Machine-learning estimates, not calculations

Fd-3m YPt2(110) on P4/mbm V3B2(100); surrogate r2SCAN+rVV10; ideal work of separation 4.31 J/m²
BiOF(001)/ZnAs(010) interface; surrogate r2SCAN+rVV10; ideal work of separation 0.52 J/m²
Ca4P2O(001)/K2PtCl4(001) interface; surrogate r2SCAN+rVV10; ideal work of separation 0.32 J/m²
Be(0001)/NaI(110) interface; surrogate r2SCAN+rVV10 (remark: this method failed a lab check: work of separation); ideal work of separation 0.34 J/m²
Pt2Si3(0001)/CaZn2P2(10-11) interface; surrogate r2SCAN+rVV10 (remark: this method failed a lab check: work of separation); ideal work of separation 1.52 J/m²
PtSe2(0001)/ZrSi(111) interface; surrogate r2SCAN+rVV10; ideal work of separation 1.08 J/m²
TbTe(100)/CuScS2(11-20) interface; surrogate r2SCAN+rVV10 (remark: this method failed a lab check: work of separation); ideal work of separation 1.1 J/m²
YbIn(100)/HgCdTe2(100) [zincblende (110)] interface; surrogate r2SCAN+rVV10 (remark: this method failed a lab check: work of separation); ideal work of separation 1.93 J/m²
Sr(10-11)/hexagonal NbN(10-12) interface; surrogate r2SCAN+rVV10; ideal work of separation 2.57 J/m²
RbBr(100)/Ca4Sb2O(001) interface; surrogate r2SCAN+rVV10; ideal work of separation 0.56 J/m²
Fm-3m Li2S(110) on P4/nmm CaHCl(001); surrogate r2SCAN+rVV10; ideal work of separation 0.42 J/m²
RbAlF4(100)/CaCrO4(110) interface; surrogate r2SCAN+rVV10; ideal work of separation 0.55 J/m²
P63/mmc Zr3Al3C5(0001) on Pnma HfSi(001); surrogate r2SCAN+rVV10; ideal work of separation 2.29 J/m²
VTc(100)/CaF2(110) interface; surrogate r2SCAN+rVV10 (remark: this method failed a lab check: work of separation); ideal work of separation 1.12 J/m²
PtSn2(111)/ScAs(100) interface; surrogate r2SCAN+rVV10; ideal work of separation 0.9 J/m²
R-3m RbHoS2(10-11) on P4/nmm CaHBr(001); surrogate r2SCAN+rVV10; ideal work of separation 0.17 J/m²